Learned estimates of DFT results (not simulated directly):

Sr₂Pd₃Sb₃ in I4/mmm, tetragonal; ML-r²SCAN+rVV10; formation energy -0.87 eV atom⁻¹
MgTa₂O₅ in C2, monoclinic; ML-r²SCAN+U and HSE06; static εr 20.5
Hf₂N₂S in Immm, orthorhombic, O_N; ML-r²SCAN with HSE06 band edges (remark: further charges may be stable); E(+/0) - E_VBM 3.07 eV
Ba0.5Ca0.5Zr0.75Sn0.25O3/PbZrO3 on LaScO3(001); an ML model of a dielectric-dependent hybrid+SOC (remark: this method failed a lab check); conduction band step from the first layer to the second layer -1.28 eV
In₄Sn₃O₁₂ in P1, triclinic, F_O; ML-HSE06 (remark: further charges may be stable); E(+/0) - E_VBM 2.77 eV
Na₃Li₃CoBr₈ in R-3m, rhombohedral; ML-r²SCAN+U+rVV10; predicted band-gap energy 2.97 eV
Ir (111)–ζ-Fe2N-structured Mo₂C (101) interface; ML-r²SCAN+rVV10 (remark: this method failed a lab check); separation work 4.45 J m⁻²
Zn₃Ir₂Ag₂ in R-3m, rhombohedral, (0001) surface plane; ML-r²SCAN; surface energy γ 0.91 J m⁻²
SnEuAsBi₃ in P2₁/c, monoclinic, (11-1) surface plane; ML-r²SCAN+rVV10; surface energy γ 0.50 J m⁻²
Pd₇Se₂ (100)/AlN (0001)A Schottky contact, lattice match 2; ML-r²SCAN+rVV10 with HSE06 band edges (remark: this method failed a lab check); Schottky barrier Φn 3.27 eV
Be₃SnAs₂Te₂ in P-4m2, tetragonal; ML-r²SCAN+rVV10; formation energy -0.34 eV atom⁻¹
Y4CuS3 in Cmmm, (010) surface; ML-r²SCAN; r²SCAN ΔE_ads(H) -0.67 eV
Al4Zn3In2Te4S8 in Cc; ML-r²SCAN; electron effective mass m* 0.35 mₑ
a-Ba₀.₆Hf₀.₄O₀.₈₅N₀.₃₇/SiGe gate stack; ML-r²SCAN with hybrid band edges (remark: a learned potential made the glass; this method failed a lab check); conduction band offset (insulator relative to the semiconductor) 1.22 eV
a-SiSrMgON (31.2 at.% Si, 5.8 at.% Sr, 4.6 at.% Mg, 29.2 at.% O and 29.2 at.% N); ML-r²SCAN+rVV10 (remark: a learned potential made the glass); Young's modulus of elasticity 129 GPa
a-SiMgON (22.5 at.% Si, 21.6 at.% Mg, 34.7 at.% O and 21.3 at.% N); ML-HSE06 (remark: a learned potential made the glass); predicted electronic gap counting tail states 4.05 eV